| Formula | Symmetry | Method | Optical absorption per unit volume of a small spherical particle in water between 700 and 1350 nm [μm²/μm³] |
|---|---|---|---|
| Mg₂BeZnGe₂ | P4/mmm, #123 | ML-DFT-r2SCAN | 3.2 |